| Formula | Functional | Interfacial dipole [eV] |
|---|---|---|
| Pnma LaLuO3(100) on R-3m GeSb2Te4(0001) | ML-r2SCAN+rVV10 | -0.21 |
| HfN(100)/Te(10-10) interface | ML-r2SCAN+rVV10 | -2.38 |
| Cu2CdSnTe4(101)/hexagonal CdS(11-20) interface | ML-r2SCAN+rVV10 | -0.19 |
| BeF2(10-10)/CdTe(111)B interface | ML-r2SCAN+rVV10 | 1.02 |
| NdHg(110)/Ba2PbO4(001) interface | ML-r2SCAN+rVV10 | 1.40 |
| HoTl(110)/Na2PtO2(010) interface | ML-r2SCAN+rVV10 | 1.31 |
| Y2Ti2O7(100)/CuInS2(101) interface | ML-r2SCAN+rVV10 | -0.90 |
| Au(100)/cubic CuI(110) interface | ML-r2SCAN+rVV10 | 0.40 |
| HoTl(110)/TiO2(110) [P42/mnm] interface | ML-r2SCAN+rVV10 | -1.19 |
| Fm-3m Al(100) on Pnma MoO3(100) | ML-r2SCAN+rVV10 | -2.34 |
| LaPt2(100)/KN3(112) interface | ML-r2SCAN+rVV10 | 1.49 |
| SrAs(10-10)/HfO2(010) [Pbca] interface | ML-r2SCAN+rVV10 | -1.38 |
| Pnma GeS(001) on Fm-3m PbS(100), fit 2 | ML-r2SCAN+rVV10 | 0.30 |
| MgGeAs2(100)/Si2CN4(100) interface | ML-r2SCAN+rVV10 | -0.58 |
| orthorhombic perovskite BaTiO3(010)/hexagonal BN(0001) interface | ML-r2SCAN+rVV10 | -0.44 |
| Fm-3m Au(110) on P3121 GeO2(10-11) | ML-r2SCAN+rVV10 | -1.97 |
| P63mc ZnO(11-20) on P213 ZrOS(100) | ML-r2SCAN+rVV10 | 0.20 |
| RuAl(100)/BaAl2O4(0001) interface | ML-r2SCAN+rVV10 | 0.89 |
| Cu(110)/BeS(100) interface | ML-r2SCAN+rVV10 | -0.32 |
| In(110)/BiOBr(001) interface | ML-r2SCAN+rVV10 | -0.32 |
| F-43m InAs(110) on R3m InSe(0001) | ML-r2SCAN+rVV10 | 0.01 |
| SnSe(010) [Cmcm]/Li2Se(110) interface | ML-r2SCAN+rVV10 | 0.04 |
| Pnma IrGe(001) on F-43m AlSb(110) | ML-r2SCAN+rVV10 | 0.22 |
| MoSi2(001)/ScPdSb(110) interface | ML-r2SCAN+rVV10 | 0.56 |
| KCl(100)/BaS3(001) interface | ML-r2SCAN+rVV10 | -0.29 |
| SrO2(001)/Mg3Sb2(10-11) interface | ML-r2SCAN+rVV10 | -0.63 |
| Pmc21 ScAlN2(010) [wurtzite (10-10)] on P42/nmc HfO2(001) | ML-r2SCAN+rVV10 | -2.04 |
| Mo(110)/BaY2O4(001) [Pnma] interface | ML-r2SCAN+rVV10 | 2.39 |
| CoAl(110)/Sr3GeO(100) interface | ML-r2SCAN+rVV10 | 2.82 |
| Cr5B3(001)/YBO3(100) interface | ML-r2SCAN+rVV10 | 2.23 |
| CdTe(110)/SrGd2O4(001) interface | ML-r2SCAN+rVV10 | 0.67 |
| Fm-3m PbSe(110) on Pnma PbBr2(001) | ML-r2SCAN+rVV10 | -0.04 |